compound	symmetry	system	method	remark	E(0/-) - E_VBM [eV]
BaSnGeO₅	C2/c	point defect Sb_Sn	ML-DD-RSH-CAM	further charges may be stable	5.57
Cs₂NaGaP₂	Ibam	point defect V_P	ML-DD-RSH-CAM	further charges may be stable	2.03
Ag₂CdSiTe₄	I4̄2m	point defect Zn_Cd	ML-r2SCAN+rVV10 with HSE06 band edges	further charges may be stable	1.35
Sb₂S₃	P2₁/c	point defect C_Sb	ML-hybrid DFT (HSE06)	further charges may be stable	0.80
IrSbSe	P213	As on Se's site	ML-r2SCAN with HSE06 band edges	further charges may be stable	0.05
CoNbS₄	C2/m	point defect V_S	ML-DD-RSH-CAM	further charges may be stable	0.38
YAsO₄	I4₁/amd	point defect Oᵢ	ML-r2SCAN with HSE06 band edges	further charges may be stable	3.30
ZnSiB2O6	P42/mnm	O vacancy	ML-DD-RSH-CAM	further charges may be stable	7.43
In₃AlSb₄	I4̄2m	point defect Co_In	ML-hybrid DFT (HSE06)	further charges may be stable	0.00
ScTl₃Ni₂Ge₂O₉	I4₁/a	point defect N_O	ML-r2SCAN with HSE06 band edges	further charges may be stable	0.93
RbKRuO₄ (rubidium potassium ruthenium oxide)	No. 11	ruthenium-site dysprosium	ML-hybrid DFT (HSE06)	further charges may be stable; 4f levels left out	1.77
BaWO₄	I4̄2m	point defect Ba_W	ML-DD-RSH-CAM	further charges may be stable	4.10
Cd₃ZnSe₄	P4̄3m	point defect Li_Zn	ML-r2SCAN+rVV10 with HSE06 band edges	further charges may be stable	0.09
KLiS	Pnma	point defect V_Li	ML-r2SCAN+rVV10 with HSE06 band edges	further charges may be stable	1.03
CuZnGaS₃	Cm	point defect Cu_Zn	ML-hybrid DFT (HSE06)	further charges may be stable	0.29
PbCuSF	P4/nmm	point defect S_F	ML-r2SCAN with HSE06 band edges	further charges may be stable	0.00